K4NaTl2AgF12 [Fm-3m] by ML-r²SCAN -> static k value 9
TlInTeS [Cc] by ML-HSEsol -> static k value 20
Ca3ZnSi3As6Te [R3] by ML-r²SCANh -> static k value 17
CaLa2O4 (calcium lanthanum oxide) [Fd-3m] by ML-r²SCAN+U and HSE06 -> static k value 17
V5Ag15Bi2Se3O20 [P-1] by ML-r²SCAN -> static k value 16
Rb2PtO2 [I4/mmm] by ML-r²SCAN -> static k value 7
MoWSe3S3 [C2/c] by ML-r²SCAN -> static k value 10
Ta2TiO4F6 [Cmcm] by ML-r²SCAN and r²SCAN+rVV10 -> static k value 21
Sc3MgAlS7 [P63] by ML-r²SCAN -> static k value 16
Ca3In2O6(OH)2·2H2O [Cc] by ML-r²SCAN -> static k value 11
Rb2KCrF6 (rubidium potassium chromium fluoride) [I4/m] by ML-r²SCAN+U+rVV10 and HSE06 -> static k value 6.4
HgCd4Se5 [R3m] by ML-r²SCAN and r²SCAN+rVV10 -> static k value 12
SrCo2(As2O7)2 [P-1] by ML-r²SCAN+U and HSE06 -> static k value 11
K5Mo4SbO16 [C2/c] by ML-r²SCAN -> static k value 9
Na2Zn4Cr4SiO16F6 [P-1] by ML-r²SCANh -> static k value 8
ordered Mg0.75Zn0.25O2 [R-3] by ML-r²SCAN -> static k value 8